Surrogate-model predictions

ML-estimated HSE run on AlAs, B–Cl complex (BAl–ClAs) finished: association energy (B_{Al}[0] + Cl_{As}[1+] -> (B_{Al}-Cl_{As})[1+], positive means attraction) = 0.37 eV
ML-estimated HSE run on wurtzite GaN (P63mc), Mg on Ga's site next to Ti on Ga's site finished: association energy (Fermi energy at the valence band edge, positive means attraction) = 0.47 eV
surrogate HSE run on CaF2 (Fm-3m), W on Ca's site next to a vacancy of F finished: association energy (neutral defects, positive means attraction) = 1.17 eV
estimated HSE run on zinc-blende SiGe (F-43m), Ag on Si's site next to interstitial Ni, an ordered alloy finished: association energy (Ag_{Si}[1−] + Ni_{i}[0] -> (Ag_{Si}-Ni_{i})[1−], positive means attraction) = 0.59 eV
ML-HSE run on beta-Si3N4 (P63/m), Na on Si's site next to interstitial H finished: association energy (Na_{Si}[2−] + H_{i}[1+] -> (Na_{Si}-H_{i})[1−], positive means attraction) = 2.58 eV
ML-estimated HSE run on m-HfO2, Li–Li complex (Li_{i}–Li_{i}) finished: association energy (Fermi energy at the conduction band edge, positive means attraction) = 0.21 eV
estimated HSE run on CdTe, Ag–Na complex (AgCd–NaCd) finished: association energy (Fermi energy at the conduction band edge, positive means attraction) = -0.27 eV
surrogate HSE run on 2H-WS2 (#194), Sb–Fe complex (Sb_{W}–Fe_{i}) finished: association energy (neutral defects, positive means attraction) = 1.74 eV
estimated HSE run on cubic CeO2, vacancy–F complex (Vac_{Ce}–F_{i}) finished: association energy (Vac_{Ce}[0] + F_{i}[1−] -> (Vac_{Ce}-F_{i})[1−], positive means attraction) = 1.7 eV
ML-estimated HSE run on monoclinic ZrO2 (#14), Si–Cr complex (Si_{Zr}–Cr_{i}) finished: association energy (Si_{Zr}[1−] + Cr_{i}[0] -> (Si_{Zr}-Cr_{i})[1−], positive means attraction) = 1.35 eV
surrogate HSE run on theta-Al2O3, As–Zn complex (AsO–ZnAl) finished: association energy (As_{O}[1+] + Zn_{Al}[1−] -> (As_{O}-Zn_{Al})[0], positive means attraction) = 1.1 eV
ML-predicted HSE run on Si, B–La complex (BSi–LaSi) finished: association energy (Fermi energy at mid-gap, positive means attraction) = 0.96 eV
estimated HSE run on c-BN, complex formed by interstitial chromium and boron-site copper finished: association energy (Fermi energy at the valence band edge, positive means attraction) = 1.27 eV
estimated HSE run on hexagonal GeO2, F–Mg complex (FO–MgGe) finished: association energy (Fermi energy at mid-gap, positive means attraction) = 2.74 eV
surrogate HSE run on GaAs, N–Zr complex (NAs–ZrGa) finished: association energy (N_{As}[0] + Zr_{Ga}[1+] + e⁻ -> (N_{As}-Zr_{Ga})[0], positive means attraction) = 0.43 eV
surrogate HSE run on C (Fd-3m), Zr on C's site next to interstitial Fe finished: association energy (Zr_{C}[0] + Fe_{i}[1+] -> (Zr_{C}-Fe_{i})[1+], positive means attraction) = 0.82 eV
estimated HSE run on rutile TiO2 (P42/mnm), Cu on Ti's site next to a vacancy of Ti finished: association energy (neutral defects, positive means attraction) = 0.66 eV
ML-HSE run on InGaZnO4 (#10), Al–Sn complex (AlIn–SnIn), atomically ordered alloy finished: association energy (Fermi energy at the valence band edge, positive means attraction) = -0.12 eV
ML-HSE run on ZrSiO4 (#141), In–La complex (InZr–LaZr) finished: association energy (In_{Zr}[0] + La_{Zr}[0] -> (In_{Zr}-La_{Zr})[0], positive means attraction) = 0.37 eV
ML-estimated HSE run on MgO, Ga–P complex (GaMg–PMg) finished: association energy (neutral defects, positive means attraction) = 1.68 eV
ML-predicted HSE run on alpha-quartz SiO2 (P3221), Cd on Si's site next to Sn on Si's site finished: association energy (Cd_{Si}[2−] + Sn_{Si}[0] -> (Cd_{Si}-Sn_{Si})[2−], positive means attraction) = -0.03 eV
surrogate HSE run on Ge, S–C complex (S_{Ge}–C_{i}) finished: association energy (S_{Ge}[0] + C_{i}[0] -> (S_{Ge}-C_{i})[0], positive means attraction) = 2.15 eV
ML-estimated HSE run on GaP, S–vacancy complex (SP–VP) finished: association energy (S_{P}[1+] + Vac_{P}[2−] -> (S_{P}-Vac_{P})[1−], positive means attraction) = 0.97 eV
estimated HSE run on bixbyite In2O3 (#206), Mo–Sc complex (MoIn–ScIn) finished: association energy (Mo_{In}[1+] + Sc_{In}[0] -> (Mo_{In}-Sc_{In})[1+], positive means attraction) = 0.05 eV